Estimates, from a fitted model

# ML-estimated formation energy [eV/atom]; ML-estimated melting temperature T_m [K]; ML-estimated volume per atom V₀ [Å^3]; ML-estimated thermal conductivity λ [W/(m K)]
Dy2I7Rb is -1.61 920 43.5 0.454
Bi4In is -0.04 450 31.5 7.1
Ni3O is -0.45 1400 10.09 24.2
FeNd2S4 [Pnma] is -1.83 1800 21.6 1.42
K2O25Ru6Y8 is -2.62 1900 12.41 2.96
S2TlYb is -1.52 1400 24.8 1.36
Gd6V4Te4O27 is -2.67 1500 14.08 2.19
ClHO4 [Pnma] is -0.26 250 12.52 2.01